Estimates, from a fitted model

ML-estimated elastic constant C44 [gigapascals]:
Pb0.6Bi0.4: 9.9
Yb7AlCo4Ge12: 50
NaCdF3: 17.9
Pb3MgTa2O9: 76
KNaCl2: 9.0
GeO: 42.5
GaO: 33.7
LuGe0.36Si0.64Au: 63
Ta0.3W0.7: 121
HfS1.29O0.71: 54
Mo3Sb6.54Se0.46: 66
Nd1.98Pr0.02SO2: 67
Hf0.89Y0.11O1.909: 72
SiZn2: 53
LiBrO3: 18.0
RbYb3Cl10: 11.4
CsPO3: 10.2
Mo3Sb6.2Te0.8: 70
ScNi0.8Pd1.2Sn [Fm-3m]: 69
Sc3B: 32.3
YHTe: 57
Cu3.6Ge0.4: 67
Nb0.78Mo0.22: 29.7
YNi2B2Se: 69